Rough figures, taken from calculations and perturbed at random.

Using approximate HSE06, we find that the barrier to long-range migration in three dimensions for migration of the Ga interstitial in Ge (germanium) (Fd-3m, diamond-cubic, q = +1) is about 1.52 eV.
Based on approximate HSE06, the metastable (-1/-2) charge transition level below the CBM for Ta on Zr's site next to a vacancy of O in monoclinic ZrO2 (P21/c) is estimated at -0.2 eV.
For reference, the approximate r²SCAN ΔE (interstitial in GaAs interior minus main interface site) for interstitial lithium at the interface of GaAs grown on (001)-oriented germanium (1.55×10¹⁴ per cm²) is 0.29 eV.
Based on approximate HSE06, the impurity energy difference (AlAs bulk minus GaAs bulk) for interfacial Fe occupying Al or Ga lattice sites in the AlAs/GaAs(001) heterostructure (1.56×10¹⁴ per cm²) is estimated at 0.05 eV.
The approximate r²SCAN+rVV10 with HSE06 band edges number for the p-SBH of orthorhombic MgSiN2 (010) contacted by cubic LaTe (100) (remark: this method failed a lab check: a barrier's change between two metals on one substrate) is about 3.23 eV.
Turning to the Ge-Si pair (Ge_Si–Si_i) in diamond cubic silicon (Fd-3m), the approximate HSE06 metastable (+1/0) charge transition level above the VBM amounts to 0.24 eV.
With exchange and correlation described by approximate r²SCAN, the upper bound on the 3D migration barrier for migration of the Ta interstitial in YOF (yttrium oxyfluoride) (R-3m, rhombohedral, q = +2, unpaired electrons: 1) (remark: In r2SCAN the search met a form with two or more host atoms on other elements' sites, 2.2 eV under the path's top) is 4.95 eV.
In this work, the p-SBH for the TiAl/ZnO (10-10) contact (remark: this method failed its lab check) at the approximate r²SCAN with HSE06 band edges level is 3.03 eV.
The approximate r²SCAN with HSE06 band edges data give the n-SBH for the PdSi/Si (110) contact, with interfacial Se (remark: this method failed its lab check) as about 0.49 eV.
Next is interfacial Sc occupying Ga or In lattice sites in the In0.25Ga0.75As/GaAs(001) heterostructure (1.56×10¹⁴ per cm²), where approximate r²SCAN puts the impurity energy difference (In0.25Ga0.75As bulk minus GaAs bulk) at about -0.4 eV.
For reference, the approximate HSE06 barrier to long-range migration in three dimensions for migration of the Sn interstitial in GaAs (gallium arsenide) (F-43m, zinc-blende, q = +2) is 0.8 eV.
